Approximate values from a learned model for possibly hypothetical materials (not first-principles results)

| Compound | Space group | System | Theory | Median relaxation time τ of the heat carriers [ps] |
|---|---|---|---|---|
| Al6Si4Ge2Te14O7 | Pbam | at 300 K | ML-r²SCAN | 27 |
| MgMn2GaO6 | P1 | at 300 K | ML-r2SCAN+U | 11 |
| AlInTe | Pnma | at 300 K | ML-r2SCAN+rVV10 | 15 |
| Zn4Te3S | R3m | at 300 K | ML-r²SCAN | 64 |
| V2Pd2O7 | Fd-3m | at 300 K | ML-r2SCAN+U | 5 |
| Sr2PtO(IO4)2 | Cc | at 300 K | ML-r²SCAN | 8 |
| K2MgSi2O5(CO3) | P6322 | at 300 K | ML-r²SCAN | 1.1 |
| YSb5O12 | R-3m | at 300 K | ML-r²SCAN | 0.8 |
| NiZr2O5 | C2/c | at 300 K | ML-r2SCAN+U | 8 |
| Ag2TiSnSe4 | Pmn21 | at 300 K | ML-r²SCAN | 6 |
| calcium indium oxide | Fd-3m | at 300 K | ML-r²SCAN | 39 |
| LiCa15PuTi13H4O43 | P-1 | at 300 K | ML-r²SCAN | 5 |
| Ca2CeWO6 | R3 | at 300 K | ML-r2SCAN+U | 11 |
| BaAgYTe3 | P21/m | at 300 K | ML-r2SCAN+rVV10 | 14 |
| Na2Mn3Cu4Sn3Te12 | I-42m | at 300 K | ML-r²SCAN | 22 |
| LiBeSb | F-43m | at 300 K | ML-r²SCAN | 19 |
| Fr2LiGa8F27 | P2/c | at 300 K | ML-r²SCAN | 6 |
| MgRhV(ClO4)2F2 | P-1 | at 300 K | ML-r2SCAN+U | 5 |
| BiMnInO6 | P-31c | at 300 K | ML-r2SCAN+U | 24 |
| BaCaTi4O10 | P-43m | at 300 K | ML-r2SCAN+U | 2.0 |
| Ga3CuF8 | R-3m | at 300 K | ML-r²SCAN | 1.8 |
| BaCo(MoO4)2 | P-1 | at 300 K | ML-r2SCAN+U | 3.2 |
| BaAlO(AsO4) | P21/c | at 300 K | ML-r²SCAN | 8 |
| Cd2OS | I-42d | at 300 K | ML-r²SCAN | 27 |
| AgGa3P2S2 | P-4m2 | at 300 K | ML-r2SCAN+rVV10 | 6 |
| CsSrScF6 | Imma | at 300 K | ML-r²SCAN | 1.1 |
| BaLa2S4 | P63mc | at 300 K | ML-r2SCAN+rVV10 | 10 |
| orthorhombic samarium monoaluminate | - | at 300 K | ML-r²SCAN | 18 |
| Sr2MnGe2O8 | C2/m | at 300 K | ML-r2SCAN+U | 11 |
| Cu2ZnGeTe4 | I-42m | at 300 K | ML-r2SCAN+rVV10 | 68 |
| AgBSnS4 | I-4 | at 300 K | ML-r²SCAN | 24 |
| Ge3WCO11 | P63cm | at 300 K | ML-r²SCAN | 6 |